Machine-learning estimates, not calculations

Within ML-predicted r2SCAN+rVV10, TaAs(001) (I4_1md) on P2O5(100) (Pnma) (remark: this method failed a lab check: work of separation) is found to have a W_sep of 0.7 J m-2.

Pt2Si(112) (I4/mmm) on Ir2Si(100) (Pnma) was studied in ML-predicted r2SCAN+rVV10, where its W_sep equals 3.39 J m-2.

TbMg(110) (Pm-3m) on Y2O3(110) (Ia-3) was studied in ML-predicted r2SCAN+rVV10 (remark: this method failed a lab check: work of separation), where its W_sep equals 1.46 J m-2.

Within ML-predicted r2SCAN+rVV10, NbAu2(10-11) (P6/mmm) on LaOBr(001) (P4/nmm) (remark: this method failed a lab check: work of separation) is found to have a W_sep of 0.59 J m-2.

ZrIr3(110) (Pm-3m) on CuS2(110) (Pa-3) was studied in ML-predicted r2SCAN+rVV10, where its W_sep equals 3.85 J m-2.

R-3 CaSnO3(0001) on P3121 GeO2(10-10) was studied in ML-predicted r2SCAN+rVV10, where its W_sep equals 1.53 J m-2.

Within ML-predicted r2SCAN+rVV10, PtTe2(0001) (P-3m1) on SiO2(001) (I-42d) (remark: this method failed a lab check: work of separation) is found to have a W_sep of 0.58 J m-2.

TiAl(101) (P4/mmm) on CdSe(10-10) (P6_3mc) was studied in ML-predicted r2SCAN+rVV10 (remark: this method failed a lab check: work of separation), where its W_sep equals 1.36 J m-2.

Within ML-predicted r2SCAN+rVV10, CaPtO3(110) (Cmcm) on Ag2SeO4(011) (Fddd) is found to have a W_sep of 1.14 J m-2.

LuS(100) (Fm-3m) on ZnTe(100) (F-43m) was studied in ML-predicted r2SCAN+rVV10 (remark: this method failed a lab check: work of separation), where its W_sep equals 0.78 J m-2.

Zr3AlN(001) (Cmcm) on VB2(10-11) (P6/mmm) was studied in ML-predicted r2SCAN+rVV10, where its W_sep equals 3.33 J m-2.

Pnma HfSi(001) on Pnma IrGe(011) was studied in ML-predicted r2SCAN+rVV10, where its W_sep equals 2.75 J m-2.

Ti3Ge(110) (I-4) on InSbS3(001) (Pnma) was studied in ML-predicted r2SCAN+rVV10 (remark: this method failed a lab check: work of separation), where its W_sep equals 2.62 J m-2.

ScTe(10-13) (P6_3/mmc) on ZrTe2(0001) (P-3m1) was studied in ML-predicted r2SCAN+rVV10, where its W_sep equals 1.09 J m-2.

Within ML-predicted r2SCAN+rVV10, Au(111) deposited on FeSi-structured RhSi(110) (remark: this method has passed no lab check, and failed one on pairs that react) is found to have a W_sep of 2.5 J m-2.

Within ML-predicted r2SCAN+rVV10, Zr2InN(0001) (P6_3/mmc) on HfN(100) (Fm-3m) is found to have a W_sep of 2.35 J m-2.